Surrogate-model predictions

monoclinic HfO2, nearest-neighbour configuration of the P-on-Hf substitution and substitutional Y on the Hf site by surrogate HSE06 (remark: shallow levels aren't counted) => ε(-2/-4) above the valence band maximum 5.29 eV
4H-SiC (P63mc), one Bi atom in place of a host Si atom as a nearest neighbour of Te on the C sublattice by surrogate HSE06 (remark: shallow levels aren't counted) => 0/-1 level, VBM-referenced 2.79 eV